Machine-learning estimates, not calculations

HfO2 (Pca21), complex of Be substituting for Hf and Li in place of one Hf atom / ML-HSE06 (remark: shallow levels aren't counted) / 0/-1 level below the conduction band minimum: 4.94 eV